These calculated values have been blurred a little, so none is exact

Compound	Case	Theory	Remark	Distance of the -1/-2 level below the conduction band [eV]
polar orthorhombic HfO2	substitutional C on the O sublattice paired with Mg replacing a Hf atom	approximate HSE06	C_O–Mg_Hf(-2) has rearranged away from the named sites; the host may rearrange around C_O–Mg_Hf(-2)	1.8